PtS2 (R-3m, rhombohedral), Cl_S by ML-DD-RSH-CAM (remark: further charges may be stable) -> (0/+) CTL above the VBM 1.2 eV
Nb2Sr4O9 (P6_3/m, hexagonal), F_O by ML-DFT-HSE06 (remark: further charges may be stable) -> (0/+) CTL above the VBM 4.2 eV
HfTi3O8 (P-1), V on Hf's site by ML-DFT-HSE06 (remark: further charges may be stable) -> (0/+) CTL above the VBM 1.6 eV
MgZnS2 (P-4m2), Zn on S's site by ML-DFT-HSE06 (remark: further charges may be stable) -> (0/+) CTL above the VBM 2.5 eV
FeVO4·H2O (P-1, triclinic), O_i by ML-r²SCAN with HSE06 band edges (remark: further charges may be stable) -> (0/+) CTL above the VBM 1.6 eV
PbSe (Fm-3m, cubic), F_Se by ML-r²SCAN+rVV10 with HSE06 band edges (remark: further charges may be stable) -> (0/+) CTL above the VBM 0.7 eV
Cs4HfZrSb2As2 (Ibam), Nb on Zr's site by ML-r²SCAN with HSE06 band edges (remark: further charges may be stable) -> (0/+) CTL above the VBM 0.8 eV
In2SrO4 (Pnma, orthorhombic), H_i by ML-DD-RSH-CAM (remark: further charges may be stable) -> (0/+) CTL above the VBM 4.6 eV